Machine-learning estimates, not calculations

With ML-HSE06, we obtain for substitutional Ta on the Ga site directly beside the Li interstitial in wurtzite GaN a binding energy in the neutral charge state of 0.28 eV.
Calculations on the Ni-on-Hf substitution next to a single S atom replacing O in monoclinic HfO2 with ML-HSE06 yield a binding energy of the pair in charge state +4 of 3.84 eV.
With surrogate HSE06, we obtain for the Fe_Al-Sn_Al pair in wurtzite AlN an energy gain upon Fe_Al(-1) + Sn_Al(+1) → Fe_Al–Sn_Al(0) of 0.65 eV.
Calculations on Li at an interstitial site paired with the Zn_i defect at nearest-neighbour distance in wurtzite ZnO with ML-estimated HSE06 yield a binding energy (positive if they attract) (Li_i(+1) + Zn_i(+2) → Li_i–Zn_i(+3)) of -0.82 eV.
Calculations on the nearest-neighbour pair of W on the In sublattice and substitutional B on the Ga site in crystalline InGaZnO4, with Ga and Zn ordered in rows with ML-estimated HSE06 yield a pair binding energy for a Fermi level at mid-gap of 0.27 eV.
Calculations on interstitial manganese beside yttrium substituting for zirconium in monoclinic ZrO2 [P21/c] with estimated HSE06 yield a binding energy for E_F pinned at the conduction band's bottom of -0.02 eV.
Calculations on a Cd_C substitution paired with interstitial Li in 4H-SiC with surrogate HSE06 yield a neutral-state association energy of 3.13 eV.
With ML-predicted HSE06, we obtain for interstitial Mn next to interstitial O in 2H-WSe2 [P63/mmc] a binding energy of the 0 complex of 1.38 eV.
Calculations on Si on Mo's site next to a vacancy of Mo in 2H-MoS2 with ML-HSE06 yield a Fermi-level-dependent binding energy at the conduction band's bottom of -0.17 eV.
With ML-predicted HSE06, we obtain for Nb on Cu's site next to interstitial C in Cu2O [Pn-3m] an energy gain upon Nb_Cu(+1) + C_i(-1) → Nb_Cu–C_i(0) of 2.61 eV.
Calculations on the In-on-Al substitution adjacent to N occupying one O site in alpha-Al2O3 [R-3c] with ML-HSE06 yield a binding energy of the -1 complex of 0.14 eV.
Calculations on the O vacancy immediately neighbouring one Si atom in place of a host O atom in alpha-quartz SiO2 with ML-HSE06 yield a binding energy (positive if they attract) (Si_O(+2) + v_O(+2) → Si_O–v_O(+4)) of -1.71 eV.
With surrogate hybrid DFT (HSE06), we obtain for vanadium at an interstitial site complexed with interstitial Si in silicon a pair binding energy (Fermi level at the valence band maximum, positive if bound) of 0.51 eV.
Calculations on As replacing a Ga atom next to a Cl_i interstitial in ZB GaAs with ML-HSE06 yield a binding energy (positive if they attract) (As_Ga(+1) + Cl_i(-1) → As_Ga–Cl_i(0)) of 0.89 eV.
With estimated HSE06, we obtain for the O vacancy as a nearest neighbour of As on the O sublattice in Si2N2O [Cmc21] a neutral binding energy of 0.63 eV.
With ML-predicted HSE06, we obtain for a V_N vacancy beside Sb replacing a B atom in BN [F-43m] a charge-conserving binding energy for Sb_B(0) + v_N(0) → Sb_B–v_N(0) of 6.38 eV.